Rough figures, taken from calculations and perturbed at random

With approximate HSE06, we obtain for Cl on O's site next to Li on Ga's site in β-Ga2O3 (remark: the host may rearrange around Cl_O–Li_Ga(+2)) a binding energy (positive if they attract) (Cl_O(+1) + Li_Ga(+1) → Cl_O–Li_Ga(+2)) of 0.87 eV.

Calculations on a single Y atom replacing Hf immediately neighbouring a single Nb atom replacing Hf in monoclinic HfO2 with approximate HSE06 (remark: the host may rearrange around Y_Hf(+1)) yield a binding energy at E_F = the host's own trapped hole's level of -0.31 eV.

Calculations on a complex of N in place of one S atom and a S vacancy in bulk 2H-MoS2 with approximate HSE06 yield a defect-pair binding energy for N_S(0) + v_S(0) + h⁺ → N_S–v_S(+1) of 1.59 eV.

With approximate HSE06, we obtain for Mg on Ga's site next to interstitial Li in zinc-blende GaAs a binding energy, neutral complex from neutral partners of 2.04 eV.

With approximate HSE06, we obtain for the F_i-O_i complex in 4H-SiC [P63mc] a binding energy when E_F lies at the valence band's top of 0.82 eV.

With approximate HSE06, we obtain for S on O's site next to Zr on Si's site in alpha-quartz SiO2 [P3221] a binding energy, neutral complex from neutral partners of 0.35 eV.

Calculations on a Hf_In substitution beside an Al_Zn substitution in InGaZnO4 [P2/m] (an ordered alloy) with approximate HSE06 yield an energy gain upon Al_Zn(+1) + Hf_In(+1) → Al_Zn–Hf_In(+2) of 0.09 eV.

Calculations on the Al_Zr substitutional defect adjacent to Ti substituting for Hf in HfZrO4 [Pc] (an ordered alloy) with approximate HSE06 (remark: the host may rearrange around Al_Zr–Ti_Hf(+2); the host may rearrange around Al_Zr(+1)) yield a charge-conserving binding energy for Al_Zr(+1) + Ti_Hf(+1) → Al_Zr–Ti_Hf(+2) of -0.03 eV.

With approximate HSE06, we obtain for the Ca_Zr-Ta_Zr pair in monoclinic ZrO2 an energy released by the reaction Ca_Zr(-2) + Ta_Zr(0) → Ca_Zr–Ta_Zr(-2) of 0.28 eV.

Calculations on Si on Hf's site next to Ti on Hf's site in hafnon (HfSiO4) with approximate HSE06 (remark: the host may rearrange around Si_Hf–Ti_Hf(+2); the host may rearrange around Si_Hf(+2)) yield an equilibrium binding energy at the valence band's top of 0.03 eV.

Calculations on As on the N site next to Mg in place of one Ga atom in hexagonal GaN with approximate HSE06 (remark: As_N–Mg_Ga(+3) has rearranged away from the named sites; As_N–Mg_Ga can rearrange into a lower defect) yield an energy lowering upon pairing, As_N(+1) + Mg_Ga(0) + 2 h⁺ → As_N–Mg_Ga(+3) of 2.17 eV.

With approximate HSE06, we obtain for a La atom occupying an Al site next to Zr substituting for Al in α-Al2O3 [R-3c] a binding energy, neutral complex from neutral partners of 0.52 eV.

With approximate HSE06, we obtain for the N_O-Y_La complex in hexagonal La2O3 a binding energy (positive if they attract) (N_O(0) + Y_La(0) → N_O–Y_La(0)) of -0.2 eV.